Surrogate-model predictions

formula	space group	case	functional	remark	result
orthorhombic YF3	-	Nb_int^+5	estimated HSE06	-	rate-limiting migration barrier 2.5 eV
theta-Al2O3	-	Br_O-Sc_Al pair	ML-estimated HSE06	shallow levels aren't counted	depth of the +2/+1 level below the CBM 6.23 eV
cubic BN	-	empty N lattice site next to Zr occupying one B site	ML-predicted HSE06	shallow levels aren't counted	thermodynamic charge transition level (-1/-2) from the valence band 5.23 eV
anatase (TiO2)	-	P_Ti-Si_Ti complex	ML-estimated HSE06	shallow levels aren't counted	+2/+1 thermodynamic level below the CBM 3 eV
zinc-blende InP	-	Re in place of one In atom beside O replacing a P atom	ML-predicted HSE06	-	binding energy for E_F pinned at the valence band's top -0.53 eV
tungstenite (WS2)	P63/mmc	Ba atom occupying a W site paired with a Fe_i interstitial	ML-predicted HSE06	-	stabilization energy of the pair in Ba_W(-2) + Fe_i(+1) → Ba_W–Fe_i(-1) 1.11 eV
4H-SiC	P63mc	P_Si-Cu_i pair	ML-estimated HSE06	-	equilibrium binding energy at the valence band's top -0.42 eV
wurtzite GaN	-	O on N's site next to interstitial Ga	ML-predicted HSE06	-	charge-neutral pair binding energy 0.82 eV
diamond cubic Si	Fd-3m	single Se atom replacing Si next to the Pd-on-Si substitution	ML-HSE06	-	binding energy (positive if they attract) (Fermi level at the valence band's top) 0.65 eV
ZrSiO4	I41/amd	Ga_O-Be_i pair	ML-HSE06	-	binding energy for Ga_O(+3) + Be_i(+2) → Ga_O–Be_i(+5) -1.34 eV
GaP	F-43m	C_P-V_P pair in the +2 charge state, zinc-blende	ML-predicted r2SCAN	-	diffusion barrier 2.43 eV
CaF2	Fm-3m	interstitial hydrogen beside titanium on the calcium site	ML-estimated HSE06	-	stabilization energy of the pair in Ti_Ca(+1) + H_i(+1) → Ti_Ca–H_i(+2) -0.07 eV